Estimated by a model fitted to DFT

* hexagonal Ti5Si3(10-10) with a cubic Nb3Sn(100) overlayer: ML-estimated r²SCAN+rVV10 work of separation W_sep 3.9 J/m^2
* Rh(111)/LaScO3(100) interface: ML-estimated r²SCAN+rVV10 (remark: this method failed a lab check: a work of adhesion's change between two substrates) work of separation W_sep 1.6 J/m^2
* cubic BaTe(100) with a tetragonal InBi(001) overlayer: ML-estimated r²SCAN+rVV10 (remark: this method failed a lab check: work of separation) work of separation W_sep 0.4 J/m^2
* orthorhombic HfGeTe4(010) with a tetragonal CoPt(001) overlayer: ML-estimated r²SCAN+rVV10 (remark: this method failed a lab check: work of separation) work of separation W_sep 2.1 J/m^2
* tetragonal WO3(001) with a cubic ZnS(100) overlayer: ML-estimated r²SCAN+rVV10 work of separation W_sep 1 J/m^2
* hexagonal LaZn5(10-10) with an orthorhombic ScGe2(010) overlayer: ML-estimated r²SCAN+rVV10 work of separation W_sep 2.8 J/m^2
* PbFCl-type BaHBr(001) with a trirutile ZnSb2O6(100) overlayer: ML-estimated r²SCAN+rVV10 work of separation W_sep 0.7 J/m^2
* Pmmn Cu3Al(100) on Fm-3m Ca(111): ML-estimated r²SCAN+rVV10 work of separation W_sep 2.1 J/m^2
* monoclinic Ta2O5(110) with a cubic SiGe(110) overlayer: ML-estimated r²SCAN+rVV10 work of separation W_sep 0.9 J/m^2
* Be(0001) on RuB2(110) (ruthenium diboride structure): ML-estimated r²SCAN+rVV10 (remark: this method has passed no lab check, and failed one on pairs that react) work of separation W_sep 3.9 J/m^2
* tetragonal Cu2CdSiTe4(001) with a cubic Ir3Ge7(100) overlayer: ML-estimated r²SCAN+rVV10 (remark: this method failed a lab check: work of separation) work of separation W_sep 1.1 J/m^2
* orthorhombic Cu3Sn(100) with a WC-type ZrTe(10-11) overlayer: ML-estimated r²SCAN+rVV10 work of separation W_sep 2 J/m^2
* rhombohedral Zr3O(10-11) with a hexagonal NbAu2(10-11) overlayer: ML-estimated r²SCAN+rVV10 work of separation W_sep 3.4 J/m^2
* Fm-3m NaH(100) on Fm-3m LiCl(100): ML-estimated r²SCAN+rVV10 work of separation W_sep 0.3 J/m^2
* trigonal MgAl2C2(0001) with a trigonal TiS2(0001) overlayer: ML-estimated r²SCAN+rVV10 work of separation W_sep 1.4 J/m^2
* trigonal SrMg2As2(10-11) with a cubic TiN(100) overlayer: ML-estimated r²SCAN+rVV10 (remark: this method failed a lab check: work of separation) work of separation W_sep 0.7 J/m^2
* tetragonal CuInS2(101) with a trigonal ZrSe2(0001) overlayer: ML-estimated r²SCAN+rVV10 work of separation W_sep 0.3 J/m^2
* cubic ScPd3(100) with a tetragonal V3B2(201) overlayer: ML-estimated r²SCAN+rVV10 work of separation W_sep 3.9 J/m^2
* TiAl(101) on Si-ended Ti3SiC2(0001) (312 MAX structure): ML-estimated r²SCAN+rVV10 (remark: this method has passed no lab check, and failed one on pairs that react) work of separation W_sep 3.9 J/m^2
* cubic Mg2Ge(111) with a cubic AlP(111)B overlayer: ML-estimated r²SCAN+rVV10 work of separation W_sep 0.9 J/m^2
* bcc Mo(110) with a hexagonal NbAu2(10-10) overlayer: ML-estimated r²SCAN+rVV10 work of separation W_sep 4.9 J/m^2
* tetragonal Ni2B(110) with a monoclinic Ni3Sn4(100) overlayer: ML-estimated r²SCAN+rVV10 work of separation W_sep 3.3 J/m^2
* orthorhombic MoP2(010) with a trigonal IrGe4(10-10) overlayer: ML-estimated r²SCAN+rVV10 work of separation W_sep 1.6 J/m^2
* Pbam Ti9Se2(010) on R-3m BaNiF6(10-10): ML-estimated r²SCAN+rVV10 (remark: this method failed a lab check: work of separation) work of separation W_sep 4.1 J/m^2
* I-42d CdSiAs2(110) on Pnma Sr2Sn(001): ML-estimated r²SCAN+rVV10 work of separation W_sep 1.1 J/m^2
* P6322 Ni3N(10-11) on P-6m2 NbN(10-11): ML-estimated r²SCAN+rVV10 work of separation W_sep 4.3 J/m^2
* ferroelectric orthorhombic HfO2(100) with a β-Ta2N(10-10) overlayer: ML-estimated r²SCAN+rVV10 (remark: this method failed a lab check: work of separation) work of separation W_sep 3.3 J/m^2
* orthorhombic Ti6Ge5(110) with a kagome CoSn(20-21) overlayer: ML-estimated r²SCAN+rVV10 work of separation W_sep 3.6 J/m^2
* orthorhombic AlGaN2(010) [wurtzite (10-10)] with a tetragonal CoPt(001) overlayer: ML-estimated r²SCAN+rVV10 (remark: this method failed a lab check: work of separation) work of separation W_sep 2.8 J/m^2
* orthorhombic Cu2SnTe3(101) with an orthorhombic TiGe2(001) overlayer: ML-estimated r²SCAN+rVV10 work of separation W_sep 1.2 J/m^2
* orthorhombic Bi2O2S(021) with a rhombohedral KErS2(0001) overlayer: ML-estimated r²SCAN+rVV10 work of separation W_sep 0.6 J/m^2
* tetragonal YB4(001) with a tetragonal MnGa(001) overlayer: ML-estimated r²SCAN+rVV10 work of separation W_sep 4.1 J/m^2